Estimates, from a fitted model

# ML-estimated hardness [GPa]
Sn₄.₉₄Pb₀.₀₅Pd₁.₉₁Au₃.₁: 2.31
Ti₀.₀₆V₀.₉₄C: 31.5
Fe₂VB₄: 17.6
HoIn₄: 1.06
Mo₂AlC: 5.6
Mg₅CoO₆: 10.2
Y₆Al₇MgGe₄Ru₂: 6.8
Cd₈Ga₅: 1.46
PPdYb: 4.48
Ti₀.₃₆Nb₀.₆₄C: 31.0
Mg7Sn4: 2.55
HfTiMoC₃: 25.2
Ba₃Al₂Si₃: 3.35
Nb₀.₈Ce₀.₂C₀.₉₃: 20.6
Y2MgSi2: 6.6
Na₂Se₃ (Cmc2₁): 0.98